yttrium indium nitride (YIn7N8) (P-3m1), migration of the nitrogen vacancy, path: the easiest
functional: ML-r2SCAN on a learned potential's paths
migration barrier E_m: 1.76 eV

Mg3CaO4 (Pmmm), Pm on Ca's site
functional: ML-DD-RSH-CAM
remark: further charges may be stable; 4f levels left out
trap level E_t − E_v (+1/0): 7.06 eV